These calculated values have been blurred a little, so none is exact

| Formula | Space group | Case | Theory | Remark | Result |
|---|---|---|---|---|---|
| tungstenite (WS2) | P63/mmc | complex of Cl replacing a S atom and a vacant W site | approximate HSE06 | - | (0/-1) level measured from the valence band maximum 0.26 eV |
| c-Si | - | substitutional In on the Si site next to substitutional Sn on the Si site | approximate HSE06 | - | 0/-1 charge-state transition energy above the VBM -0.13 eV |
| anatase TiO2 | - | Mg_Ti substitution next to substitutional nitrogen on the oxygen sublattice | approximate HSE06 | - | +2/0 charge-state transition energy above the VBM 2.17 eV |
| α-quartz SiO2 | - | single O vacancy as a nearest neighbour of Zr on the Si sublattice | approximate HSE06 | Zr_Si–v_O(+2) may not be converged | E(+2/0) − E_VBM 3.36 eV |
| zinc-blende BAs | - | Si on the B sublattice immediately neighbouring As on the B sublattice | approximate HSE06 | - | +1/0 level, VBM-referenced 1.68 eV |
| zinc-blende SiGe | F-43m | complex of a P atom occupying a Ge site and a missing Si atom, an ordered alloy | approximate HSE06 | - | +1/0 thermodynamic level (from VBM) 0.45 eV |
| HfZrO4 | Pc | single La atom replacing Hf as a nearest neighbour of C on the O sublattice, an ordered alloy | approximate HSE06 | - | ε(-1/-3) above the valence band maximum 3.73 eV |
| InGaZnO4 | P2/m | Sn occupying one In site in the first coordination shell of one O atom in an interstitial position, an ordered alloy | approximate HSE06 | - | position of the +2/+1 level above the VBM 0.06 eV |
| monoclinic Ga2O3 | - | Ca substituting for Ga next to Mg on the Ga site | approximate HSE06 | the host may rearrange around Ca_Ga–Mg_Ga(+1) | E(+1/0) − E_VBM 0.64 eV |
| HfO2 | Pca21 | complex of substitutional F on the O sublattice and N in place of one O atom | approximate HSE06 | - | transition level above valence band (0/-2) 5.49 eV |
| fluorite CaF2 | - | complex of an yttrium atom occupying a calcium site and the fluorine vacancy | approximate HSE06 | at or just beyond a band edge in HSE06 | -1/-2 level, VBM-referenced 9.62 eV |
| rock-salt MgO | - | nearest-neighbour pair of Na at a site normally held by Mg and the Mg vacancy | approximate HSE06 | - | energy of the -1/-2 transition above the valence band top 1.09 eV |